A fitted model's guesses (not simulated directly)

Formula; Symmetry; Case; Method; Phonon thermal conductivity of the isotopically pure crystal [W/(m·K)]
Sr2EuTaO6; C2/c; at 300 K; ML-DFT (r2SCAN); 2.34
MnTi3O7; P-1; at 300 K; ML-DFT (r2SCAN); 4.4
MgCeN2; R-3m; at 300 K; ML-DFT (r2SCAN); 6.5
BaNd2ZnTe5; Cmm2; at 300 K; ML-DFT (r2SCAN); 0.80